Compound  Symmetry  Functional  Predicted band gap [eV]
BiHfSbO6  P-31c, No. 163  ML-HSE06 hybrid DFT  3.51
MgPTe3  C2/m  ML-HSE06 hybrid DFT  1.67
RbNaZnBr4  P21/m, No. 11  ML-HSE06 hybrid DFT  4.85
C12H17MnN3  P-1, No. 2  ML-HSE06 hybrid DFT  3.65
FeNi3Ge3F22  C2, No. 5  ML-HSE06 hybrid DFT  1.81
CsBi2VO6  P-1  ML-evGW0  4.95
RbAlO2  I-42d  ML-GW (G₀W₀@r2SCAN)  7.13
Y2NHCl2  Ibam, No. 72  ML-HSE06 hybrid DFT  4.10
Cs3AcV2O8  P-3m1, No. 164  ML-HSE06 hybrid DFT  5.24
BiInP2S6  R3, No. 146  ML-DD-RSH-CAM with spin-orbit coupling  2.28
SrHgZnSb2  Pnma, No. 62  ML-HSE06+D3  0.18
Na3PaPu2Se6  C2/m, No. 12  ML-HSE06 hybrid DFT  0.00
Rb2PbUSe4  P2/m, No. 10  ML-HSE06 hybrid DFT  2.08
Li6Be3RePbO4F13  P-1, No. 2  ML-HSE06 hybrid DFT  3.32
Al2GaSb3Te3  R-3m, No. 166  ML-PBE0  1.29
Ge3Te4  Cmmm, No. 65  ML-HSE06 hybrid DFT  0.00
BaY2TiN4  Cmcm, No. 63  ML-HSE06 hybrid DFT  2.14
Ta4C2PS  P-6m2  ML-HSE06 hybrid DFT  0.00
Ba4GeSe2  I-42d, No. 122  ML-HSE06 hybrid DFT  1.02
C6H16I4MnN2  C2/m  ML-HSE06 hybrid DFT  3.69
Li2Ba4TiTcO6F6  I4/mmm, No. 139  ML-HSE06 hybrid DFT  2.68
Ba2HfTe4  P21/m, No. 11  ML-HSE06 hybrid DFT  2.13
Rb2AcUSe4  P2/m, No. 10  ML-HSE06 hybrid DFT  1.10
K2MnPd2O6  C2/m  ML-HSE06 hybrid DFT  2.57
RbBa4Ra2Tl2F15  Cm, No. 8  ML-HSE06+D3  5.68
Cs2Pb2USe6  C2/m, No. 12  ML-HSE06 hybrid DFT  1.67
In4Ni3Mo4O12  P-4m2, No. 115  ML-HSE06 hybrid DFT  0.23
Hg3ZnTe4  P-43m, No. 215  ML-HSEsol  0.48
BaSrCa3Ta5Nb5O30  P1, No. 1  ML-HSE06 hybrid DFT  3.85
UNi2B2C  I4/mmm, No. 139  ML-HSE06 hybrid DFT  0.00
TlPtO2(SeO4)·3H2O  P21, No. 4  ML-HSE06 hybrid DFT  2.57
C12H11NO6  P-1, No. 2  ML-HSE06 hybrid DFT  3.25